| compound | symmetry | functional | mean linear thermal expansion at 300 K by r2SCAN [10⁻⁶/K] |
|---|---|---|---|
| CsGe4MnNi12Te13 | P-1 | ML-r²SCAN, quasi-harmonic to first order | 15.8 |